Crystal, Theory, Remark, Result
amorphous Ta₂O₅-SiO₂-Al₂O₃ (molar ratio 43.9:48.5:7.6), ML-r2SCAN, a learned potential made the glass, estimated energy gap including band tails 3.77 eV
amorphous GeO₂-Y₂O₃ (molar ratio 84.4:15.6), ML-HSE06, a learned potential made the glass, estimated energy gap including band tails 4.75 eV
amorphous Sc₀.₄₃Si₀.₃₄Y₀.₂₃O₁.₁₉N₀.₃₂, ML-HSE06, a learned potential made the glass, estimated energy gap including band tails 4.30 eV
amorphous TiO₂-Ta₂O₅-SiO₂ (molar ratio 50.9:18.3:30.8), ML-r2SCAN, a learned potential made the glass, estimated energy gap including band tails 3.17 eV
amorphous Al₂O₃-SiO₂-La₂O₃ (molar ratio 59.3:37.4:3.3), ML-HSE06, a learned potential made the glass, estimated energy gap including band tails 5.46 eV
amorphous As22Sb13Se49Te16, ML-HSE06, a learned potential made the glass, estimated band gap E_g excluding band-tail states 1.75 eV
amorphous Si44Al35Y21 oxynitride with 10% N, ML-r2SCAN, a learned potential made the glass, estimated energy gap including band tails 3.92 eV
amorphous Si₀.₈₁La₀.₁₉O₁.₀₃N₀.₅₈, ML-HSE06, a learned potential made the glass, estimated energy gap including band tails 4.42 eV
amorphous Al55As45 oxide, ML-r2SCAN, a learned potential made the glass, estimated energy gap including band tails 3.63 eV
amorphous Si₀.₄₂Y₀.₂₆Al₀.₂₆Ti₀.₀₆O₁.₀₆N₀.₄₅, ML-r2SCAN, a learned potential made the glass, estimated energy gap including band tails 2.69 eV
amorphous Si₀.₆₂Hf₀.₃₈ON₀.₆₇, ML-HSE06, a learned potential made the glass, estimated energy gap including band tails 3.95 eV
amorphous Si88Sc12 oxynitride with 16% N, ML-r2SCAN, a learned potential made the glass, estimated energy gap including band tails 3.57 eV
amorphous Si₀.₆Al₀.₄O₁.₃₈N₀.₂₈, ML-r2SCAN, a learned potential made the glass, estimated energy gap including band tails 3.84 eV
amorphous MgO-Y₂O₃-SiO₂-La₂O₃ (molar ratio 43:21.5:30.4:5.1), ML-r2SCAN, a learned potential made the glass, estimated energy gap including band tails 4.24 eV
amorphous S₈₃Ge₁₃Ga₄, ML-r2SCAN+D3, a learned potential made the glass, estimated band gap E_g excluding band-tail states 2.21 eV
amorphous Se₈₈Ga₁₂, ML-HSE06, a learned potential made the glass, estimated band gap E_g excluding band-tail states 1.91 eV
amorphous Si72Sc17Ta11 oxynitride with 6% N, ML-HSE06, a learned potential made the glass, estimated energy gap including band tails 4.76 eV
amorphous Sr₀.₅₂Si₀.₃₃Sc₀.₁₅O₁.₁₁N₀.₂, ML-r2SCAN, a learned potential made the glass, estimated energy gap including band tails 3.05 eV
amorphous Sb₆₉S₃₁, ML-HSE06, a learned potential made the glass, estimated band gap E_g excluding band-tail states 1.40 eV
amorphous TeO₂-Al₂O₃-Y₂O₃ (molar ratio 67.5:25.2:7.3), ML-r2SCAN, a learned potential made the glass, estimated energy gap including band tails 2.81 eV
amorphous Si96La4 oxide, ML-r2SCAN, a learned potential made the glass, estimated energy gap including band tails 5.04 eV
amorphous Al₂O₃-MgO-Ta₂O₅-SiO₂ (molar ratio 30.3:48.3:7.6:13.8), ML-r2SCAN, a learned potential made the glass, estimated energy gap including band tails 4.09 eV
amorphous Te₅₀As₂₇Ga₁₂Si₁₁, ML-r2SCAN+D3, a learned potential made the glass, estimated band gap E_g excluding band-tail states 1.17 eV
amorphous Si₀.₆₄Sr₀.₃₆O₀.₈₂N₀.₅₅, ML-HSE06, a learned potential made the glass, estimated energy gap including band tails 4.03 eV
amorphous S₅₆As₃₆Se₈, ML-r2SCAN+D3, a learned potential made the glass, estimated band gap E_g excluding band-tail states 2.02 eV
amorphous Se₄₇Ge₃₉Si₁₄, ML-HSE06, a learned potential made the glass, estimated band gap E_g excluding band-tail states 1.85 eV
amorphous Ga₈₈Ge₁₂, ML-HSE06, a learned potential made the glass, estimated band gap E_g excluding band-tail states 1.95 eV
amorphous La₀.₅₁Si₀.₃₃Y₀.₁₆O₁.₂₁N₀.₃, ML-HSE06, a learned potential made the glass, estimated energy gap including band tails 4.17 eV
amorphous Si₀.₆₈Al₀.₁₉Sr₀.₁₃O₀.₉₈N₀.₅₃, ML-HSE06, a learned potential made the glass, estimated energy gap including band tails 4.45 eV
amorphous SiO₂-MgO (molar ratio 83:17), ML-r2SCAN, a learned potential made the glass, estimated energy gap including band tails 4.62 eV
amorphous Al₂O₃-SiO₂-SrO (molar ratio 22.7:40.5:36.8), ML-r2SCAN, a learned potential made the glass, estimated energy gap including band tails 4.23 eV
amorphous Se₄₂Ge₃₇As₂₁, ML-HSE06, a learned potential made the glass, estimated band gap E_g excluding band-tail states 1.77 eV